Calculated results with some random noise added

Q: What does approximate HSE06 give for a complex of La at a site normally held by Hf and one F atom in place of a host O atom at nearest-neighbour separation in monoclinic HfO2 in P21/c?
A: The ε(0/-2) referenced to the valence band edge is 5.74 eV.